# Surrogate-model predictions for materials that may not exist (not simulated directly)

ML-r2SCAN and HSE06 predicts that cubic Cr₄AlCoS₈ (F4̄3m) has a static permittivity of 11.1. ML-r2SCAN+U+rVV10 and HSE06 predicts that BiF5 (Pbcm) has a static permittivity of 6.30. ML-r2SCAN meta-GGA predicts that orthorhombic TcPbO₄Cl (Pmn2₁) has a static permittivity of 20.4. ML-r2SCAN meta-GGA gives hexagonal magnesium selenide (P6₃mc) a static permittivity of 6.7. ML-HSEsol predicts that rhombohedral InAuBeS₃ (R3m) has a static permittivity of 9.2. ML-r2SCAN meta-GGA gives SrLi2O4 (Fd-3m) a static permittivity of 12.3. ML-r2SCAN meta-GGA gives orthorhombic MoCa₃O₆ (Cmc2₁) a static permittivity of 11.5. ML-r2SCAN and r2SCAN+rVV10 gives Ga2S5 (C2/m) a static permittivity of 15.0. ML-r2SCAN and r2SCAN+rVV10 predicts that trigonal diphosphorus trisulfide (P3̄m1) has a static permittivity of 37.8. ML-r2SCAN and r2SCAN+rVV10 gives CuGaSnTe4 (P21) a static permittivity of 14.5. ML-r2SCAN+U+rVV10 and HSE06 predicts that trigonal Hf₂MnS₆ (P3̄m1) has a static permittivity of 25.2. ML-r2SCAN and HSE06 predicts that rhombohedral AuSnF₆ (R3̄) has a static permittivity of 5.79. ML-r2SCAN meta-GGA predicts that triclinic ordered Hf₀.₅Ti₀.₅O₂ (P1) has a static permittivity of 30.6. ML-r2SCAN+U and PBEsol+U gives MgGe2VO6 (P21/c) a static permittivity of 9.1. ML-r2SCAN meta-GGA predicts that monoclinic SnHfSi₂O₇ (C2) has a static permittivity of 30.2. ML-r2SCAN and PBEsol+U gives Sr3Cr2S6 (R-3c) a static permittivity of 16.0. ML-r2SCAN+rVV10 predicts that monoclinic Sc₃Eu₂Li₉Cs₂I₂₄ (C2) has a static permittivity of 9.5. ML-r2SCAN+U and HSE06 gives triclinic CsAsO₅P (P1̄) a static permittivity of 6.01. ML-r2SCAN and r2SCAN+rVV10 predicts that tetragonal GaIn₄AgSe₈ (P4̄2m) has a static permittivity of 11.1. ML-r2SCAN and r2SCAN+rVV10 gives triclinic ScSb₃Se₃S₃ (P1) a static permittivity of 35.3. ML-r2SCAN+U and HSE06 gives CsPuO4 (P21/c) a static permittivity of 9.7. ML-r2SCAN meta-GGA gives monoclinic PaFr₂F₇ (C2/c) a static permittivity of 10.1. ML-r2SCAN and HSE06 predicts that trigonal Ru₂PtSr₆O₁₂Cl₂ (P3̄m1) has a static permittivity of 12.2. ML-r2SCAN meta-GGA predicts that triclinic BiNa₂SbS₄ (P1̄) has a static permittivity of 39.3. ML-r2SCAN meta-GGA gives tetragonal Ba₄As₂O (I4mm) a static permittivity of 36.7. ML-r2SCAN and HSE06 gives monoclinic Ru₃Sn₂Sr₅F₃₀ (C2) a static permittivity of 7.6. ML-r2SCAN+U and HSE06 gives monoclinic ordered FeNi₂BSe₂.₅S₂.₅ (C2/c) a static permittivity of 11.4. ML-r2SCAN+U and HSE06 gives rhombohedral VTl₃H₆ (R3̄m) a static permittivity of 21.1. ML-r2SCAN meta-GGA predicts that BeSiN2 (Pca21) has a static permittivity of 8.4. ML-r2SCAN meta-GGA gives monoclinic phosphorus trioxide (P2₁) a static permittivity of 5.68. ML-r2SCAN meta-GGA predicts that Li12ZnNb14O42 (P1) has a static permittivity of 36.4. ML-r2SCAN and r2SCAN+rVV10 gives monoclinic CdNa₂GeSe₂S₂ (C2) a static permittivity of 9.5.